MgZn2TeSeS (space group C2/c), at 300 K by ML-r2SCAN+rVV10 → lattice thermal conductivity κ_l in the absence of isotopic disorder 7.0 W m⁻¹ K⁻¹
GdSi2 on InAlAs2(001) by ML-DFT-r2SCAN → interfacial energy γ -0.43 J/m^2
lanthanum magnesium aluminum sulfide (La3MgAlS7) (space group P6_3), (10-12) facet by an ML model of the study of adsorption in HSE06+D4 (starting from r2SCAN's structures) → HSE06+D4 adsorption energy of hydrogen 0.64 eV
In2AgSbTe2 (space group I-4m2), (116) facet, from the bulk band edges by ML-DFT-HSE06 → E_vac − E_VBM 5.12 eV
BL LaBr(OH)2 by ML-r2SCAN+rVV10 (remark: this method failed a lab check) → work of adhesion 0.628 J/m^2
amorphous (SnO2)0.4(ZnO)0.37(WO3)0.23 by ML-r2SCAN+rVV10 (remark: a learned potential made the glass) → ρ 6.41 g/cm³
orthorhombic KO (111) covered by cubic PdSb2 (110) by ML-r2SCAN+rVV10 with HSE06 band edges (remark: this method failed a lab check) → Schottky barrier Φ_n 3.38 eV
LaHf4Bi6 (space group Cmcm) by ML-DFT-r2SCAN → bulk modulus B 74 GPa
amorphous (K2O)0.379(WO3)0.621 by ML-r2SCAN+rVV10 (remark: a learned potential made the glass) → per-atom formation energy -2.35 eV per atom
barium strontium aluminum nitride (Ba2SrAl2N4) (space group P2/c), point defect Li_Sr by ML-r2SCAN with HSE06 band edges (remark: further charges may be stable) → (0/-) CTL above the VBM 0.44 eV
amorphous SiO2/HfO2 with an oxide layer of 50% Eu and 50% Ho by ML-DFT-r2SCAN (remark: a learned potential made the glass; this method failed a lab check; the HfO2 is largely crystalline) → change in threshold voltage -0.395 V
In8Ga16Ag21Se3 (space group Cmmm) by ML-DFT-r2SCAN → unscreened plasma frequency 4.01 eV
titanium gallium tin nitride (Ti4GaSnN2) (space group P-6m2) by ML-DFT-PBEsol → formation enthalpy -1.25 eV per atom
lanthanum magnesium germanide (LaMg4Ge2) (space group P4_2/mnm) by ML-DFT-r2SCAN → unscreened plasma frequency 3.17 eV
barium yttrium tungsten oxide (Ba6Y2W3O18) (space group R-3m) by ML-DFT-HSE06 → ε_∞ 4.12
tetragonal Ba4As2O (101) covered by orthorhombic CuSe2 (010) by ML-r2SCAN+rVV10 with HSE06 band edges (remark: this method failed a lab check) → Schottky barrier Φ_n 0.96 eV